Estimated by a model fitted to DFT

| formula | method | remark | result |
|---|---|---|---|
| strontium chloride (111) on an indium arsenide (111)A substrate | surrogate r2SCAN+rVV10 | - | work of separation (WoS) 0.25 J m-2 |
| copper(100) on a Zr2Ni(101) substrate | surrogate r2SCAN+rVV10 | - | work of separation (WoS) 3.39 J m-2 |
| bismuth oxyselenide (103) on a copper tantalum telluride (110) substrate | surrogate r2SCAN+rVV10 | - | work of separation (WoS) 0.6 J m-2 |
| cubic lanthanum(100) on a VFeSb(100) substrate | surrogate r2SCAN+rVV10 | this method failed a lab check: work of separation | work of separation (WoS) 2.67 J m-2 |
| scandium monogermanide (010) on a zinc germanium arsenide (110) substrate | surrogate r2SCAN+rVV10 | this method failed a lab check: work of separation | work of separation (WoS) 1.53 J m-2 |
| LaCuO3(01-12) on a calcium(100) substrate | surrogate r2SCAN+rVV10 | - | work of separation (WoS) 5.44 J m-2 |
| interface between antimony(0001) and lanthanum indate (100) | surrogate r2SCAN+rVV10 | this method failed a lab check: a work of adhesion's change between two substrates | interfacial cleavage energy 0.53 J m-2 |
| hexagonal cobalt(0001) on a CdZnTe2(112) [zincblende (110)] substrate | surrogate r2SCAN+rVV10 | this method failed a lab check: work of separation | work of separation (WoS) 1.38 J m-2 |
| Ti3AlN(100) on a palladium diselenide (001) substrate | surrogate r2SCAN+rVV10 | this method failed a lab check: work of separation | work of separation (WoS) 2.44 J m-2 |
| tantalum phosphide (001) on a scandium arsenide (100) substrate | surrogate r2SCAN+rVV10 | - | work of separation (WoS) 2.71 J m-2 |
| thallium antimony telluride (0001) on a cubic carbon(111) substrate | surrogate r2SCAN+rVV10 | - | work of separation (WoS) 1.09 J m-2 |
| hafnium ditelluride (0001) on a Co2FeAl(100) substrate | surrogate r2SCAN+rVV10 | - | work of separation (WoS) 1.52 J m-2 |
| trititanium aluminide (0001) on a sodium(111) substrate | surrogate r2SCAN+rVV10 | - | work of separation (WoS) 1.26 J m-2 |
| SnSb2Te4(0001) on a CaGeN2(001) substrate | surrogate r2SCAN+rVV10 | - | work of separation (WoS) 0.61 J m-2 |
| interface between platinum(111) and titanium monosilicide (110) | surrogate r2SCAN+rVV10 | this method has passed no lab check, and failed one on pairs that react | interfacial cleavage energy 4.27 J m-2 |
| strontium molybdate (001) on a cadmium oxide (100) substrate | surrogate r2SCAN+rVV10 | - | work of separation (WoS) 0.58 J m-2 |
| RuIn3(101) on a cubic strontium zirconate (110) substrate | surrogate r2SCAN+rVV10 | - | work of separation (WoS) 0.98 J m-2 |
| P6/mmm FeSn(0001) on Fm-3m Co2MnSi(111) | surrogate r2SCAN+rVV10 | - | work of separation (WoS) 4.23 J m-2 |
| Ti5Se4(100) on an aluminum fluoride (01-12) substrate | surrogate r2SCAN+rVV10 | this method failed a lab check: work of separation | work of separation (WoS) 0.57 J m-2 |
| cadmium(10-10) on a niobium tetratelluride (110) substrate | surrogate r2SCAN+rVV10 | - | work of separation (WoS) 0.59 J m-2 |
| Sn(100) on ScPO4(100) (zircon structure) | surrogate r2SCAN+rVV10 | this method failed a lab check: a work of adhesion's change between two substrates | interfacial cleavage energy 0.4 J m-2 |
| P42/mnm RuO2(110) on P63/mmc Ru(0001) | surrogate r2SCAN+rVV10 | - | work of separation (WoS) 2.66 J m-2 |
| thorium monotelluride (100) on an Ir2Si(100) substrate | surrogate r2SCAN+rVV10 | - | work of separation (WoS) 6.09 J m-2 |
| nickel monosilicide (001) on an actinium(111) substrate | surrogate r2SCAN+rVV10 | - | work of separation (WoS) 2.68 J m-2 |
| Pm-3n Nb3Sn(100) on Fd-3m LiZn(111) | surrogate r2SCAN+rVV10 | - | work of separation (WoS) 2.29 J m-2 |
| magnesium bromide (0001) on a SnSb2Te4(0001) substrate | surrogate r2SCAN+rVV10 | - | work of separation (WoS) 0.18 J m-2 |
| iridium(100) on a strontium metaniobate (010) substrate | surrogate r2SCAN+rVV10 | this method failed a lab check: work of separation | work of separation (WoS) 1.49 J m-2 |
| LaNi2(100) on an YCuO2(10-10) substrate | surrogate r2SCAN+rVV10 | this method failed a lab check: work of separation | work of separation (WoS) 1.5 J m-2 |
| Ti9Se2(010) on a lanthanum vanadate (001) substrate | surrogate r2SCAN+rVV10 | this method failed a lab check: work of separation | work of separation (WoS) 2.05 J m-2 |
| Cmce Ga(001) on R-3c Zr3O(0001) | surrogate r2SCAN+rVV10 | - | work of separation (WoS) 3.23 J m-2 |
| NbRu(101) on a lithium tantalate (11-20) substrate | surrogate r2SCAN+rVV10 | this method failed a lab check: work of separation | work of separation (WoS) 2.73 J m-2 |
| tin(100) on a ScPt(110) substrate | surrogate r2SCAN+rVV10 | - | work of separation (WoS) 1.8 J m-2 |